Estimates, from a fitted model

Columns: ML-estimated highest phonon frequency [cm⁻¹]; ML-estimated bulk modulus [GPa]
Ga₅MnNd₃O₁₄ is 780 146
CoBi2O4 is 620 57
ScEuGe₄N₇ is 890 161
FeRbC₂ is 1600 40.0
Y₃TlC is 330 89
ReCa₂Li₄N₅ is 900 79
BaGeS3 is 450 30.0
Ti2NiO5 is 790 179